TiFeRuSi in F4̄3m, Sb_Si by ML-hybrid DFT (HSE06) (remark: further charges may be stable) => ε(+/0) − Ev 1.3 eV
RuHf₇O₁₆ in C2/c by ML-hybrid DFT (HSE06) => predicted energy band gap 2.5 eV